Estimated by a model fitted to DFT

## Im-3m W(111) on Fd-3m TiW(100) [bcc (100)]
ML-predicted r2SCAN+rVV10 results
W_sep: 5.2 J m⁻²

## ZnTiO₃(0001)–Sc(0001) interface
ML-predicted r2SCAN+rVV10 results
remark: this method failed a lab check: a work of adhesion's change between two substrates
W_sep: 3.6 J m⁻²

## I4/mmm In(110) on I4/mmm WSi2(001)
ML-predicted r2SCAN+rVV10 results
W_sep: 1.5 J m⁻²

## P63mc CdSe(10-10) on I41/a CaMoO4(112)
ML-predicted r2SCAN+rVV10 results
W_sep: 0.6 J m⁻²

## MAX-phase Ti₂AlN(0001)/CsCl-type TlCl(100)
ML-predicted r2SCAN+rVV10 results
remark: this method failed a lab check: work of separation
W_sep: 1 J m⁻²

## I41md TaP(001) on P4/mmm CuAu(110)
ML-predicted r2SCAN+rVV10 results
W_sep: 3.9 J m⁻²

## hcp Os(0001)/fcc Au(110)
ML-predicted r2SCAN+rVV10 results
W_sep: 3.3 J m⁻²

## P4/mmm MnPt(110) on I4/mmm Bi2O2Te(101)
ML-predicted r2SCAN+rVV10 results
remark: this method failed a lab check: work of separation
W_sep: 1.4 J m⁻²